These calculated values have been blurred a little, so none is exact

When a vacant C site beside substitutional N on the C sublattice in 4H-SiC [P63mc] is calculated with approximate HSE06, the binding energy associated with N_C(+1) + v_C(-2) → N_C–v_C(-1) is 2.27 eV.